According to ML-r2SCAN, the Ca-Pd-Au compound CaPd₁₂Au₃ in P4/mmm, tetragonal has a worst-axis resistivity scaling figure of merit ρ0 × λ of 12 ×10⁻¹⁶ Ω m².
According to ML-r2SCAN, Ti₂Ir₅Si (titanium iridium silicide) in Pbam, orthorhombic has a worst-axis resistivity scaling figure of merit ρ0 × λ of 46 ×10⁻¹⁶ Ω m².
According to ML-r2SCAN, La6RhGe2 in P-62m has a worst-axis resistivity scaling figure of merit ρ0 × λ of 33 ×10⁻¹⁶ Ω m².
According to ML-r2SCAN, the In-Fe-Co compound InFe₁₇Co₈ in C2/m, monoclinic has a worst-axis resistivity scaling figure of merit ρ0 × λ of 15 ×10⁻¹⁶ Ω m².
According to ML-r2SCAN, NiAuCr4 in I4/mcm has a worst-axis resistivity scaling figure of merit ρ0 × λ of 25 ×10⁻¹⁶ Ω m².
According to ML-r2SCAN, Gd2Mo6Au3O20 in R3m has a worst-axis resistivity scaling figure of merit ρ0 × λ of 241 ×10⁻¹⁶ Ω m².
At the ML-r2SCAN level, Te₆MgAg₅ in Cmmm, orthorhombic shows a worst-axis resistivity scaling figure of merit ρ0 × λ of 30 ×10⁻¹⁶ Ω m².
According to ML-r2SCAN, the Ni-In compound NiIn₃ in P4/mmm, tetragonal has a worst-axis resistivity scaling figure of merit ρ0 × λ of 11 ×10⁻¹⁶ Ω m².
At the ML-r2SCAN+rVV10 level, La₄BiAs₂Se in P2/m, monoclinic shows a worst-axis resistivity scaling figure of merit ρ0 × λ of 35 ×10⁻¹⁶ Ω m².
At the ML-r2SCAN level, Nb2CAs in P63/mmc shows a worst-axis resistivity scaling figure of merit ρ0 × λ of 14 ×10⁻¹⁶ Ω m².
According to ML-r2SCAN, TaNbGaPd₂C₂ in P-3m1, trigonal has a worst-axis resistivity scaling figure of merit ρ0 × λ of 32 ×10⁻¹⁶ Ω m².
According to ML-r2SCAN, the Zr-Zn-Co-Pt compound Zr₁₂ZnCo₈Pt₄ in P4/mmm, tetragonal has a worst-axis resistivity scaling figure of merit ρ0 × λ of 43 ×10⁻¹⁶ Ω m².
At the ML-r2SCAN level, the Sc-Ru-Zn compound Sc₆RuZn₅ in Cmmm, orthorhombic shows a worst-axis resistivity scaling figure of merit ρ0 × λ of 19 ×10⁻¹⁶ Ω m².
According to ML-r2SCAN, the Sc-Ga-Bi-Ir compound Sc₅GaBiIr in R3m, rhombohedral has a worst-axis resistivity scaling figure of merit ρ0 × λ of 126 ×10⁻¹⁶ Ω m².
According to ML-r2SCAN, Mo2FeCo3 in P63/mmc has a worst-axis resistivity scaling figure of merit ρ0 × λ of 15 ×10⁻¹⁶ Ω m².
At the ML-r2SCAN level, LaMg₂GaB (lanthanum magnesium gallium boride) in I4mm, tetragonal shows a worst-axis resistivity scaling figure of merit ρ0 × λ of 28 ×10⁻¹⁶ Ω m².
According to ML-r2SCAN, Ti₂Mo₃Si₄ (titanium molybdenum silicide) in P2₁/c, monoclinic has a worst-axis resistivity scaling figure of merit ρ0 × λ of 19 ×10⁻¹⁶ Ω m².
At the ML-r2SCAN level, W₃GaCN in P-3m1, trigonal shows a worst-axis resistivity scaling figure of merit ρ0 × λ of 59 ×10⁻¹⁶ Ω m².
According to ML-r2SCAN+U, Y7Fe2Ni6TeO24 in P-62m has a worst-axis resistivity scaling figure of merit ρ0 × λ of 213 ×10⁻¹⁶ Ω m².
According to ML-r2SCAN, ZrCo9In2 in R-3m has a worst-axis resistivity scaling figure of merit ρ0 × λ of 14 ×10⁻¹⁶ Ω m².
At the ML-r2SCAN level, Y₃Ni₈Si₆ (yttrium nickel silicide) in Immm, orthorhombic shows a worst-axis resistivity scaling figure of merit ρ0 × λ of 22 ×10⁻¹⁶ Ω m².
According to ML-r2SCAN, the Ca-Rh-Zn compound Ca₃Rh₂Zn₄ in C2/m, monoclinic has a worst-axis resistivity scaling figure of merit ρ0 × λ of 26 ×10⁻¹⁶ Ω m².
According to ML-r2SCAN, SrZn₂Ga₂Pd₉Pt₇ in F222, orthorhombic has a worst-axis resistivity scaling figure of merit ρ0 × λ of 20 ×10⁻¹⁶ Ω m².
At the ML-r2SCAN level, W₅P₄ (tungsten phosphide) in I4/m, tetragonal shows a worst-axis resistivity scaling figure of merit ρ0 × λ of 32 ×10⁻¹⁶ Ω m².
According to ML-r2SCAN, the Sr-Pd-Pt-Co compound SrPdPtCo₂ in P4/nmm, tetragonal has a worst-axis resistivity scaling figure of merit ρ0 × λ of 33 ×10⁻¹⁶ Ω m².
At the ML-r2SCAN level, LaCaBiCu in Amm2 shows a worst-axis resistivity scaling figure of merit ρ0 × λ of 79 ×10⁻¹⁶ Ω m².
At the ML-r2SCAN level, CaNiAgSb₄ (calcium nickel silver antimonide) in P-62m, hexagonal shows a worst-axis resistivity scaling figure of merit ρ0 × λ of 24 ×10⁻¹⁶ Ω m².
At the ML-r2SCAN level, the Pt-Pd-Au compound PtPd₄Au₃ in I4/mmm, tetragonal shows a worst-axis resistivity scaling figure of merit ρ0 × λ of 11 ×10⁻¹⁶ Ω m².
At the ML-r2SCAN+rVV10 level, Y₂Li₃SnTe₆ (yttrium lithium tin telluride) in C2/m, monoclinic shows a worst-axis resistivity scaling figure of merit ρ0 × λ of 133 ×10⁻¹⁶ Ω m².
At the ML-r2SCAN level, La3Au4In4 in Immm shows a worst-axis resistivity scaling figure of merit ρ0 × λ of 29 ×10⁻¹⁶ Ω m².
At the ML-r2SCAN level, the Gd-Au-Zn compound GdAuZn₃ in I4mm, tetragonal shows a worst-axis resistivity scaling figure of merit ρ0 × λ of 14 ×10⁻¹⁶ Ω m².
At the ML-r2SCAN level, ordered In₀.₅Ga₀.₅Rh in P6₃/mmc, hexagonal shows a worst-axis resistivity scaling figure of merit ρ0 × λ of 17 ×10⁻¹⁶ Ω m².